Values estimated by a neural network for known or invented materials (not simulated directly).

[ML-r²SCAN+rVV10] InTeSe glass (atomic ratio In:Te:Se = 4:72:24) (remark: a learned potential made the glass): formation energy = 0.06 eV/atom
[ML-r²SCAN] CrAl3 (space group Pmmn), neutral Al vacancy, Al-rich: energy of formation = 1.30 eV